Estimated by a model fitted to DFT

HfZrO4 [Pc], V_Hf-Cr_i pair, an ordered alloy
functional: ML-HSE06
binding energy (positive if they attract) (v_Hf(-4) + Cr_i(+3) → v_Hf–Cr_i(-1)): 4.94 eV

monoclinic ZrO2, Al on Zr's site next to As on Zr's site
functional: estimated HSE06
binding energy (attraction positive) for Al_Zr(-1) + As_Zr(-3) → Al_Zr–As_Zr(-4): -0.05 eV

monoclinic Ga2O3, K at a site normally held by Ga and the Ga_i defect side by side
functional: ML-estimated HSE06
binding energy of the complex formed via K_Ga(-1) + Ga_i(+3) → K_Ga–Ga_i(+2): 2.26 eV

wurtzite AlN, La atom occupying an Al site paired with Li replacing an Al atom
functional: ML-HSE06
E_B (neutral): 0.86 eV

alpha-Al2O3 [R-3c], Cr interstitial with Al on the O sublattice as its nearest neighbour
functional: ML-estimated HSE06
binding energy of the pair in charge state +5: -0.72 eV

rutile tin dioxide [P42/mnm], O vacancy next to interstitial vanadium
functional: ML-predicted HSE06
binding energy E_b for neutral defects (> 0 is attractive): 1.09 eV

3C-SiC, B on Si's site next to Cl on C's site
functional: ML-predicted HSE06
binding energy evaluated at mid-gap: 3.07 eV

β-Si3N4, first-neighbour pair formed by the H interstitial and La at a site normally held by Si
functional: ML-HSE06
binding energy associated with La_Si(-1) + H_i(+1) → La_Si–H_i(0): 1.61 eV

cubic Y2O3, C interstitial paired with an extra, interstitial C atom
functional: ML-predicted HSE06
pair binding energy (C_i(-2) + C_i(-2) → C_i–C_i(-4)): -0.54 eV

zinc-blende BAs, Be_B-W_B complex
functional: ML-estimated HSE06
defect-pair binding energy for Be_B(-1) + W_B(+3) → Be_B–W_B(+2): 1.23 eV

zinc-blende SiGe, one B atom in place of a host Ge atom and one Ge atom in place of a host Si atom side by side, an ordered alloy
functional: surrogate HSE06
fixed-charge binding energy (q = -1): 0.05 eV

diamond (C), Be_C-Ga_C complex
functional: ML-HSE06
fixed-charge binding energy (q = 0): 4.57 eV

HfO2 [Pca21], single Li interstitial next to a single H interstitial
functional: surrogate HSE06
binding energy (positive if they attract) (H_i(+1) + Li_i(+1) → H_i–Li_i(+2)): -0.07 eV

In0.5Ga0.5As, with In and Ga in alternate (001) planes (the real alloy is mostly random), Li at an interstitial site adjacent to the Lu-on-Ga substitution
functional: surrogate HSE06
pair binding energy (Lu_Ga(0) + Li_i(+1) → Lu_Ga–Li_i(+1)): 0.1 eV

2H-WS2, nearest-neighbour pair of P on the S sublattice and a single La atom replacing W
functional: ML-estimated HSE06
binding energy (positive if they attract) (La_W(0) + P_S(-1) → La_W–P_S(-1)): 0.36 eV

wurtzite GaN [P63mc], Cu_Ga-Sc_Ga pair
functional: surrogate HSE06
binding energy (positive if they attract) (between neutral defects): 0.08 eV

h-BN [P63/mmc], C_B substitutional defect directly beside one Sn atom in place of a host B atom
functional: estimated HSE06
binding energy (positive if they attract) (between neutral defects): 2.01 eV

bixbyite In2O3 [Ia-3], Sr_In-Mn_i pair
functional: ML-HSE06
stabilization energy of the pair in Sr_In(-1) + Mn_i(+1) → Sr_In–Mn_i(0): 0.68 eV

hexagonal La2O3 [P-3m1], 1NN complex of S on the O sublattice with Hf at a site normally held by La
functional: ML-estimated HSE06
binding energy for all-neutral constituents: 0.66 eV

Si-I, substitutional palladium on the silicon sublattice paired with selenium replacing a silicon atom
functional: ML-HSE06
equilibrium binding energy at the conduction band's bottom: 1.24 eV

cubic Sc2O3, substitutional F on the O site directly beside the N_O substitutional defect
functional: ML-estimated HSE06
defect-pair binding energy for F_O(0) + N_O(-1) → F_O–N_O(-1): 0.12 eV

hafnon (HfSiO4), Lu substituting for Hf paired with Ti on the Hf site
functional: ML-HSE06
binding energy of the pair in charge state +1: 0.12 eV

zinc-blende InP [F-43m], Ga on In's site next to interstitial O
functional: ML-predicted HSE06
binding energy associated with Ga_In(0) + O_i(0) → Ga_In–O_i(0): 0.18 eV

diamond-cubic Ge [Fd-3m], C on Ge's site next to interstitial vanadium (V, which isn't a vacancy)
functional: ML-predicted HSE
binding energy of the complex (positive = bound) for neutral defects: 0.43 eV

α-quartz SiO2, As_Si substitution next to an extra, interstitial Cu atom
functional: estimated HSE06
neutral binding energy: 4.34 eV

rhombohedral perovskite LaAlO3, I atom occupying an O site paired with interstitial La
functional: ML-predicted HSE06
binding energy associated with I_O(+1) + La_i(+1) + e⁻ → I_O–La_i(+1): 0.36 eV

litharge-type SnO, C on Sn's site next to La on Sn's site
functional: ML-predicted HSE06
complex binding energy with E_F at mid-gap: 0.84 eV

InGaZnO4 [P2/m], N substituting for O paired with Sr on the Zn sublattice at nearest-neighbour distance, an ordered alloy
functional: ML-estimated HSE06
energy lowering upon pairing, N_O(-1) + Sr_Zn(0) → N_O–Sr_Zn(-1): -0.2 eV

bulk 2H-WSe2, single Zr atom replacing W paired with one Ge atom in place of a host W atom at nearest-neighbour distance
functional: surrogate HSE06
pair binding energy (Ge_W(0) + Zr_W(0) → Ge_W–Zr_W(0)): 0.12 eV

alpha-quartz GeO2, one Li atom in place of a host Ge atom and Nb at a site normally held by Ge side by side
functional: ML-predicted HSE06
binding energy with pair and constituents neutral: 4.7 eV

molybdenite (MoS2) [P63/mmc], Nb on Mo's site next to interstitial Cr
functional: ML-estimated HSE06
binding energy for all-neutral constituents: 1.9 eV

zinc-blende GaP, Nb_Ga-N_i pair
functional: surrogate HSE06
binding energy (positive if they attract) (Nb_Ga(0) + N_i(-1) → Nb_Ga–N_i(-1)): 0.71 eV